Estimates for ideal, clean interfaces

[ML-estimated r²SCAN+rVV10] Fm-3m RbCl(100) on F-43m AlP(110): ideal work of separation = 0.3 J/m2
[ML-estimated r²SCAN+rVV10] P6/mmm TaB2(10-11) on F-43m BeS(110) (remark: this method failed a lab check: work of separation): ideal work of separation = 0.71 J/m2
[ML-estimated r²SCAN+rVV10] Pm-3m Pd3Sn(110) on Cmcm ScGe2(010): ideal work of separation = 3.67 J/m2
[ML-estimated r²SCAN+rVV10] Pm-3m BaNbO3(111)/P6_3mc MoN(11-20): ideal work of separation = 4.11 J/m2
[ML-estimated r²SCAN+rVV10] Zr(0001) on Ta2O5(110) (B-type pentoxide structure) (remark: this method failed a lab check: a work of adhesion's change between two substrates): ideal work of separation = 2.53 J/m2
[ML-estimated r²SCAN+rVV10] I4/mmm Y2BiO2(001)/P6_3/mmc Hf(0001): ideal work of separation = 2.99 J/m2
[ML-estimated r²SCAN+rVV10] Cmce P(010) on Pnma SnSe(100): ideal work of separation = 0.37 J/m2